{"compound": "I4/mmm Ca4P2O(110) on P63/mmc MoSe2(0001), fit 2", "method": "ML-r2SCAN+rVV10 with HSE06 band edges", "conduction band offset ΔEc (positive if lower in the substrate) [eV]": 1.5}
{"compound": "B2 Ca2 O5", "space_group": "P2_1/c, #14", "method": "ML-r2SCAN shifted to the HSE06 gap", "estimated excess of the optical onset over the energy gap [eV]": 0.45}
{"compound": "La1 O3 Sb1", "space_group": "P2_1/m, #11", "method": "ML-r²SCAN", "m*_DOS (electrons) [mₑ]": 1.1}
{"compound": "Ni6 P1 Y2", "space_group": "Fm-3m, #225", "method": "ML-r²SCAN", "absorption cross section per particle volume (C_abs/V) for a small sphere immersed in water, 400 to 700 nm [μm²/μm³]": 17}
{"compound": "sulvanite-type Cu3TaTe4", "system": "(100) slab", "method": "ML-r2SCAN+rVV10", "estimated band gap at the surface [eV]": 1.2}
{"compound": "Ba2 O13 Sn4 Y2", "space_group": "C2/c, #15", "method": "ML-r2SCAN shifted to the HSE06 gap", "estimated excess of the optical onset over the energy gap [eV]": 0.32}
{"compound": "B2 Br8 K1 Rb1", "space_group": "R-3, #148", "method": "ML-r2SCAN+rVV10", "elastic stiffness constant C12 [GPa]": 7}
{"compound": "tetragonal ZnF2 (110)/rhombohedral BiAlO3 (11-20)", "method": "ML-r2SCAN+rVV10", "shortest nearest-neighbour distance across the interface [angstrom]": 1.9}